According to ML-r2SCAN, orthorhombic Ba2Sr9CaF24 [C222] has a modulus of elasticity of 74 GPa. At the ML-r2SCAN level, monoclinic Sc2TiTaSb4 [P2/m] shows an ε″ (interband, 2 eV) of 13.6. According to ML-r²SCAN + SOC, monoclinic Ag(XeF2)3(AsF6) [P21] has a spin-splitting energy ΔE (CB) of 0.1 meV. At the ML-r²SCAN with HSE06 band edges level, a Ru2B3 contact on Si (111), with interfacial Pt (remark: this method failed a lab check) shows a φ_Bp of 0.46 eV.